Output of a DFT surrogate for real and hypothetical materials

Formula & Space group & Functional & R at λ = 650 nm [%] \\
\hline
rhombohedral CrGaSe₂ & R-3m, #166 & ML-r2SCAN+rVV10 & 42.1 \\
trigonal Co₂O₆Pt & P-31m, #162 & ML-r2SCAN+rVV10 & 24.0 \\
tetragonal Cr₄W & I4/m, #87 & ML-r2SCAN & 56.9 \\
orthorhombic Ga₂MnMoRu₃Ti & Cmme, #67 & ML-r2SCAN & 56.3 \\
Sc6BiSb2S3 & C2/m & ML-r2SCAN & 39.1 \\
rhombohedral As₃₂Au₁₂La₃Ni & R-3, #148 & ML-r2SCAN & 50.2 \\
ZrSn5 & P6/mmm & ML-r2SCAN & 69.1 \\
monoclinic Ag₄InSi₂Sr₂Zn₁₆ & C2/m, #12 & ML-r2SCAN & 70.3 \\
rhombohedral Al₉Hf₈RhSe₂ & R-3m, #166 & ML-r2SCAN & 54.2 \\
tetragonal AlAuCu₂ & I4, #79 & ML-r2SCAN & 73.0 \\
cubic Eu₂O₇P₂ & Fd-3m, #227 & ML-r2SCAN & 7.2 \\
Ti3MoGa & Cmcm & ML-r2SCAN & 59.0 \\
trigonal Cu₂HfRh₂Y & P-3m1, #164 & ML-r2SCAN & 55.3 \\
Ba3RhMg & P3 & ML-r2SCAN & 49.4 \\
tetragonal GaGe₄Ni₃Y₂ & P-4m2, #115 & ML-r2SCAN & 49.5 \\
tetragonal MoNiSn₂Y & P4/nmm, #129 & ML-r2SCAN & 51.7 \\
ErNi2P2 & I4/mmm & ML-r2SCAN & 48.3 \\
orthorhombic AlIr₂Y₆ & Immm, #71 & ML-r2SCAN & 54.6 \\
hexagonal CaGa₆La₂ & P6/mmm, #191 & ML-r2SCAN & 46.1 \\
trigonal AgBa₂Cu₂Pb₄Zn & P-3m1, #164 & ML-r2SCAN+rVV10 & 53.3 \\
tetragonal CeLa₃Zn₂ & P4mm, #99 & ML-r2SCAN & 62.8 \\
cubic AuBiPt₄ & Im-3m, #229 & ML-r2SCAN & 63.2 \\
CaSr6Mg5 & Cmmm & ML-r2SCAN & 61.4 \\
orthorhombic Eu₂Ni₃Sn₂ & Pmma, #51 & ML-r2SCAN & 53.0 \\